ML estimates for real and hypothetical materials:

ML-r²SCAN shifted to the HSE06 gap run on CdFe2Te4 (I-42m) finished: theoretical maximum power conversion efficiency of a 0.5 μm thick solar cell from direct absorption = 22.0 %
ML-r²SCAN+rVV10 shifted to the HSE06 gap run on Er₂P₂Se₆ (R3, no. 146) finished: theoretical maximum power conversion efficiency of a 0.5 μm thick solar cell from direct absorption = 14.2 %